These calculated values have been blurred a little, so none is exact

| Compound | Space group | System | Functional | Remark | Result |
|---|---|---|---|---|---|
| low quartz (SiO2) | - | substitutional As on the Si sublattice next to interstitial O | approximate HSE06 | - | binding energy of the complex formed via As_Si(+1) + O_i(-1) → As_Si–O_i(0) 1.85 eV |
| beta-Si3N4 | - | Hf on Si's site next to O on N's site | approximate HSE06 | - | binding energy (positive if they attract) (Hf_Si(0) + O_N(+1) → Hf_Si–O_N(+1)) 1.12 eV |
| zinc-blende GaAs | F-43m | H interstitial beside a N atom occupying an As site | approximate HSE06 | - | binding energy with the Fermi level at mid-gap 1.28 eV |
| crystalline InGaZnO4, with Ga and Zn ordered in rows | - | nearest-neighbor pair of a vacant O site and the Ga vacancy | approximate HSE06 | v_Ga can rearrange into a lower defect | binding energy of the pair in charge state -1 3.01 eV |
| c-In2O3 | - | F_O-V_In complex | approximate HSE06 | the host may rearrange around F_O–v_In(+2); the host may rearrange around v_In(+1) | binding energy associated with F_O(+1) + v_In(+1) → F_O–v_In(+2) 0.63 eV |
| monoclinic ZrO2 | - | Ge-on-Zr substitution as a nearest neighbour of Y substituting for Zr | approximate HSE06 | - | binding energy of the 0 complex 0.86 eV |
| β-Ga2O3 | C2/m | C on O's site next to Fe on Ga's site | approximate HSE06 | - | binding energy (positive if they attract) (C_O(-1) + Fe_Ga(0) → C_O–Fe_Ga(-1)) -0.03 eV |
| silicon | - | Ga_Si-In_Si complex | approximate HSE06 | - | energy gain upon Ga_Si(-1) + In_Si(-1) → Ga_Si–In_Si(-2) -0.67 eV |